Estimates, from a fitted model

# ML-estimated band-gap energy [eV]
Cd3In4Se9, 1.65
Si0.1Sn0.9O2 (P42/mnm, No. 136), 3.96
Hg0.3Cd0.2In2.25Li0.25Te4, 0.99
BaNd2S4, 2.77
Ba2InBi0.8Sb0.2Se5, 1.82
Sr0.98Ni0.02SmCoO4, 1.80
O6PrRhTe (P-31c, No. 163), 2.34
SrHf0.51Ti0.49O3, 3.48